Q: What does ML-r2SCAN give for Hf7Al3Fe6CuPd3 (P1)?
A: The intraband plasma frequency is 2.01 eV.

Q: What does ML-HSE06 + spin-orbit coupling give for In0.125Ga0.875As0.25Sb0.75/Zn0.6875Cd0.3125S0.25Te0.75 on InAs(001) (remark: this method failed a lab check)?
A: The barrier height for electrons going from In0.125Ga0.875As0.25Sb0.75 to Zn0.6875Cd0.3125S0.25Te0.75 is 0.37 eV.

Task: estimate the ML-r2SCAN result for Ir2MgIn (No. 216).
Answer: room-temperature resistivity 4.26 μΩ-cm

Task: estimate the ML-r2SCAN result for Al32SnGe15S16 (P-4).
Answer: electron effective mass m* 0.44 mₑ

Task: estimate the ML-r²SCAN+rVV10 result for amorphous Si67Ge24Ca9 oxide (remark: a learned potential made the glass).
Answer: gravimetric density 2.72 g/cm³

Task: estimate the ML-r²SCAN+U result for NaCeCrMoF10 (No. 141) (remark: without LO-TO splitting).
Answer: highest phonon wavenumber at q = 0 (without LO–TO splitting) 592 cm-1

Task: estimate the ML-HSE06 + spin-orbit coupling result for In0.3125Al0.6875As0.375Sb0.625/In0.5625Ga0.4375As0.75Sb0.25 on In0.75Al0.25As(001) (remark: this method failed a lab check).
Answer: barrier height for electrons going from In0.3125Al0.6875As0.375Sb0.625 to In0.5625Ga0.4375As0.75Sb0.25 -1.03 eV

Q: What does an ML model of a dielectric-dependent hybrid + spin-orbit coupling give for NaSbO3/LaAl0.75Y0.25O3 on La0.5Y0.5ScO3(001) (remark: this method failed a lab check)?
A: The barrier height for holes going from NaSbO3 to LaAl0.75Y0.25O3 is -0.57 eV.

Task: estimate the ML-r2SCAN result for Zr3Fe5Al (No. 194).
Answer: intraband plasma frequency 2.25 eV

Task: estimate the ML-r²SCAN, with HSE06's ε∞ result for LaGdCrO6 (No. 1).
Answer: static dielectric constant ε_0 15.3

Q: What does ML-r2SCAN give for a neutral vacant cadmium site in Mg3CdTe4 (No. 215) (Cd-rich conditions)?
A: The defect formation enthalpy ΔH_f is 3.53 eV.

Q: What does ML-r2SCAN give for FeCoP2 (P21/m)?
A: The formation enthalpy is -0.47 eV per atom.

Q: What does ML-r2SCAN give for CaCoNi (No. 74)?
A: The intraband plasma frequency is 3.65 eV.

Q: What does ML-r2SCAN give for the (100) surface of CeZr7O16 (P1)?
A: The specific surface energy is 1.34 J m⁻².

Q: What does ML-r2SCAN give for Ag27Pb2Sn24Sb4 (No. 12)?
A: The estimated bandgap is 0.00 eV.

Task: estimate the ML-r2SCAN result for Sr2PdZn2 (No. 12).
Answer: G 14.1 GPa

Q: What does ML-HSE06 + spin-orbit coupling give for In0.9375Ga0.0625As/In0.25Al0.5625Ga0.1875As0.5Sb0.5 on GaSb(001) (remark: this method failed a lab check)?
A: The barrier height for electrons going from In0.9375Ga0.0625As to In0.25Al0.5625Ga0.1875As0.5Sb0.5 is 0.97 eV.

Task: estimate the ML-r2SCAN result for Na3SeF (Pm-3m).
Answer: hole eff. mass 1.39 mₑ

Q: What does ML-r2SCAN give for cadmium selenate (No. 147)?
A: The electronic part of the relative permittivity at the r²SCAN level is 3.15.

Task: estimate the ML-r2SCAN result for Zr2Nb4In3C3 (No. 15).
Answer: intraband plasma frequency 2.87 eV

Q: What does ML-r²SCAN+rVV10 give for W(110) on SrO-ended SrTiO3(001) (cubic perovskite structure) (remark: this method failed a lab check)?
A: The interfacial cleavage energy is 1.15 J m⁻².

Q: What does ML-HSE06 give for PbTi3O8 (No. 47)?
A: The formation enthalpy is -2.54 eV per atom.

Q: What does ML-HSE06 give for lanthanum oxytelluride (No. 139)?
A: The electronic dielectric constant is 5.90.

Task: estimate the ML-r²SCAN+rVV10 result for Bi24H20GaBr10O2 (No. 2).
Answer: estimated bandgap 0.05 eV

Q: What does ML-r²SCAN+U give for PbNiV2O7 (No. 12)?
A: The hole eff. mass is 3.3 mₑ.

Q: What does ML-r2SCAN give for Ca3InFe7P3 (No. 13)?
A: The formation enthalpy is -0.44 eV per atom.

Q: What does ML-r²SCAN+rVV10 give for amorphous (Ta2O5)0.705(ZnO)0.214(Al2O3)0.08 (remark: a learned potential made the glass)?
A: The formation energy per atom is -2.94 eV per atom.

Q: What does ML-r²SCAN and r²SCAN+rVV10 give for Li8Sb2Se (No. 71)?
A: The electronic dielectric constant is 6.97.

Q: What does ML-r2SCAN give for amorphous SiO2/HfO2 with a mixed-oxide dipole layer (50% Ta, 50% Nb) (remark: a learned potential made the glass; this method failed a lab check; the HfO2 is largely crystalline)?
A: The change in threshold voltage is -0.222 V.

Q: What does ML-r2SCAN give for ZrAuAl (No. 1)?
A: The estimated bandgap is 0.00 eV.

Q: What does ML-r2SCAN give for Ca3SnO4 (No. 26)?
A: The estimated bandgap is 1.51 eV.

Q: What does ML-r2SCAN give for Li8GdGa7Ge16N32 (P1)?
A: The estimated bandgap is 2.75 eV.